Estimated by a model fitted to DFT

ML-r²SCAN+rVV10 gives a Co2FeAl(111) (Fm-3m)/AgAlSe2(110) (I-42d) junction (remark: this method failed a lab check: work of separation) an interface separation energy of 2 J m⁻². ML-r²SCAN+rVV10 gives a HoRh(110) (Pm-3m)/VRh3(110) (Pm-3m) junction an interface separation energy of 3.97 J m⁻². ML-r²SCAN+rVV10 gives an In(101) (I4/mmm)/BaMg2As2(0001) (P-3m1) junction (remark: this method failed a lab check: work of separation) an interface separation energy of 0.78 J m⁻². ML-r²SCAN+rVV10 predicts that Y(0001)/W-ended W2B(001) (remark: this method has passed no lab check, and failed one on pairs that react) has a work of interfacial separation per unit area of 3.62 J m⁻². ML-r²SCAN+rVV10 gives Ba(110) on TaN(10−11) (ε-TaN structure) (remark: this method has passed no lab check, and failed one on pairs that react) a work of interfacial separation per unit area of 1.93 J m⁻². ML-r²SCAN+rVV10 gives a SiTe2(0001) (P-3m1)/MoSi2(101) (I4/mmm) junction an interface separation energy of 1.15 J m⁻². ML-r²SCAN+rVV10 gives a BaMoO3(110) (Pm-3m)/KLuS2(10-14) (R-3m) junction (remark: this method failed a lab check: work of separation) an interface separation energy of 0.97 J m⁻². ML-r²SCAN+rVV10 gives a FePt(100) (P4/mmm)/TiAl(101) (P4/mmm) junction an interface separation energy of 4.45 J m⁻². ML-r²SCAN+rVV10 gives P-3m1 Ta2C(0001) on I4/mcm V5Si3(101) an interface separation energy of 4.91 J m⁻². ML-r²SCAN+rVV10 gives F-43m BP(110) on C2/c Y2SiO5(20-1) an interface separation energy of 1.45 J m⁻². ML-r²SCAN+rVV10 predicts that a WC(10-11) (P-6m2)/Co(0001) (P63/mmc) junction has an interface separation energy of 4.61 J m⁻². ML-r²SCAN+rVV10 predicts that a SrAg5(0001) (P6/mmm)/Na(100) (Im-3m) junction has an interface separation energy of 1.14 J m⁻². ML-r²SCAN+rVV10 predicts that a RbAu(110) (Pm-3m)/TlF(001) (Pbcm) junction has an interface separation energy of 0.55 J m⁻². ML-r²SCAN+rVV10 gives Imm2 Cu2SnTe3(010) on P42/mnm SnO2(101) (remark: this method failed a lab check: work of separation) an interface separation energy of 0.61 J m⁻². ML-r²SCAN+rVV10 gives a ZrTe5(010) (Cmcm)/CdCl2(0001) (R-3m) junction (remark: this method failed a lab check: work of separation) an interface separation energy of 0.18 J m⁻². ML-r²SCAN+rVV10 gives P63/m Nb3Te4(10-10) on P4/nmm CaHCl(001) (remark: this method failed a lab check: work of separation) an interface separation energy of 0.32 J m⁻².